# Values estimated by a neural network for known or invented materials (not calculations)

compound & space group & functional & result \\
\hline
CaHfGa$_{14}$Cu$_5$ intermetallic & #139 & ML-r2SCAN & reflectance (dip in reflectance) 69 % \\
Nb3Br7 & Cmce & ML-r2SCAN shifted to the HSE06 gap & refractive index at 589 nm 2.6 \\
Sc$_2$WMn$_3$ intermetallic & #12 & ML-r2SCAN & reflectance (550 nm) 53 % \\
WYbB (tungsten ytterbium boride) & #51 & ML-r2SCAN & states at Fermi level with spin-orbit coupling 1.1 per eV per atom \\